The following values are all machine-learning estimates of the named functional's results, rather than calculations or measurements. Some random noise has been added.

For a system consisting of As on the Si sublattice at the plane of contact between ZrNi3 and Si(001) (remark: an idealized interface), the ML-r2SCAN interfacial segregation energy is -0.1 eV.
ML-r2SCAN predicts the segregation energy (negative when the best interface site is more stable than a site inside the semiconductor) for an interface between Y5Sn3 and Si(001) containing an interstitial H atom (remark: an idealized interface) to be -1.2 eV.
The ML-r2SCAN prediction for the best-site segregation energy (interface minus semiconductor interior) of Na at an interstitial site at the junction of YIn3 and Ge(111) (remark: an idealized interface) is about -0.01 eV.
At the ML-r2SCAN level, the energy of segregation (dopant at the optimal interface site minus dopant in the semiconductor) for Ga at a site normally held by Si at an interface site in the ScSi (CrB type)/Si(111) stack (remark: an idealized interface) is about -0.8 eV.
According to ML-r2SCAN, the dopant segregation energy (positive if the dopant prefers the semiconductor interior to every interface site) for the N interstitial at the Si(110) face beneath a layer of Pb (remark: an idealized interface) equals -1.05 eV.
The predicted bulk-to-interface transfer energy (dopant energy at the best interface site minus that in the semiconductor) for an interface between TiB2 and Si(111) containing W at an interstitial site (remark: an idealized interface), using ML-r2SCAN, is about -2.7 eV.
Estimated best-site segregation energy for Bi occupying one Ge site at the interface that Ge(110) forms with LaCu2 (remark: an idealized interface) (ML-r2SCAN): -1.3 eV.
The short answer is that the ML-r2SCAN interface segregation energy for a single Se atom replacing Si at the buried interface of Sb-covered SiGe(110) (remark: an idealized interface) is -1.8 eV.
Checked the ML-r2SCAN segregation energy (minimum dopant energy over interface sites minus its energy within the semiconductor) for Hf at an interstitial site at the junction of Ag and SiGe(001) (remark: an idealized interface) and got -2.10 eV.
When an interstitial Na atom at the interface of RhGe on Si(001) (remark: an idealized interface) is treated with ML-r2SCAN, the minimum segregation energy (interface minus semiconductor interior, at the most favourable site) is -2.3 eV.
The ML-r2SCAN data give the interfacial segregation energy for substitutional Sb at an interface site in the Nb5Si3 (relaxed from COD 1528784)/Ge(111) stack (remark: an idealized interface) as -1.0 eV.
For the P-on-Si substitution at the Si(111) face beneath a layer of ZrC (remark: an idealized interface), the energy of segregation (dopant at the optimal interface site minus dopant in the semiconductor) expected from ML-r2SCAN is -1.0 eV.
[ML-r2SCAN] The solute segregation energy (energy with the dopant at its preferred interface site less that with it in the semiconductor) for Al on SiGe(110) with interstitial Zr at the interface (remark: an idealized interface) is -2.1 eV.
